Values estimated by a neural network for known or invented materials:

We ran ML-vdW-DF-cx on ScAsS3 [R3m] and found that its estimated bandgap is 1.1 eV.